formula	theory	remark	average bond length [Å]
melt-quenched amorphous Al0.47Ta0.36Si0.17O1.94	ML-r2SCAN+rVV10	a learned potential made the glass	1.835